Surrogate-model predictions

1. monoclinic HfO2 (P21/c), Cd on Hf's site next to Sn on Hf's site: ML-HSE06 binding energy evaluated at the host's own trapped hole's level 0.14 eV